crystal	symmetry	theory	maximum atomic magnetic moment μ_max [Bohr magnetons]
monoclinic Ga2MnO4	P2/c	ML-r²SCAN	4.1